Machine-learning estimates, not calculations

TiO2(101) [P42/mnm] on orthorhombic YFeO3(110) was studied in estimated r²SCAN+rVV10, where its work of separation equals 2.17 J/m².
Within estimated r²SCAN+rVV10, CsCl-type VTc(110) on cubic Si(100) (remark: this method failed a lab check: work of separation) is found to have a work of separation of 3.33 J/m².
Within estimated r²SCAN+rVV10, orthorhombic Pd7Se4(110) on hexagonal CrSb(10-10) is found to have a work of separation of 1.95 J/m².
Within estimated r²SCAN+rVV10, hexagonal Hf(10-11) on trigonal PtSe2(0001) is found to have a work of separation of 2.39 J/m².
Within estimated r²SCAN+rVV10, hexagonal Ta4AlC3(0001) on cubic HfW2(110) is found to have a work of separation of 4.87 J/m².
I41md NbP(101) on Imm2 Cu2GeTe3(010) was studied in estimated r²SCAN+rVV10, where its work of separation equals 1.91 J/m².
Within estimated r²SCAN+rVV10, monoclinic InTaO4(110) on rhombohedral ZnPtF6(01-12) is found to have a work of separation of 0.64 J/m².
Within estimated r²SCAN+rVV10, Cmcm NiB(010) on Fm-3m Al(111) is found to have a work of separation of 2.48 J/m².
Within estimated r²SCAN+rVV10, B1 HoS(100) on cubic InP(100) (remark: this method failed a lab check: work of separation) is found to have a work of separation of 1.11 J/m².
Sn(100) on O-ended PtCoO2(0001) (delafossite structure) was studied in estimated r²SCAN+rVV10 (remark: this method has passed no lab check, and failed one on pairs that react), where its work of separation equals 2.47 J/m².
Cmcm ZrGe2(010) on Pnnm Zr2Se(100) was studied in estimated r²SCAN+rVV10, where its work of separation equals 2.37 J/m².
γ-Ni(111) on hexagonal La(0001) was studied in estimated r²SCAN+rVV10, where its work of separation equals 3.5 J/m².
Within estimated r²SCAN+rVV10, NiAl(110) bonded to Ga-terminated 211 MAX-type Ti2GaC(0001) (remark: this method has passed no lab check, and failed one on pairs that react) is found to have a work of separation of 2.75 J/m².
Pm-3m LiTl(111) on Pm-3m Ni3Si(100) was studied in estimated r²SCAN+rVV10, where its work of separation equals 2.67 J/m².
Within estimated r²SCAN+rVV10, defect chalcopyrite ZnIn2Te4(001) on tetragonal RbN3(001) is found to have a work of separation of 0.44 J/m².
Fd-3m ZrMo2(111) on P6/mmm TaB2(0001) was studied in estimated r²SCAN+rVV10, where its work of separation equals 6.58 J/m².